Formula  Theory  Remark  Ideal work of separation [J/m2]
Al(001) on Hf-ended SrHfO3(101) (orthorhombic perovskite structure)  ML-r²SCAN+rVV10  this method failed a lab check  1.35
Sb(0001) on GaPO4(01−12) (berlinite structure)  ML-r²SCAN+rVV10  this method failed a lab check  0.29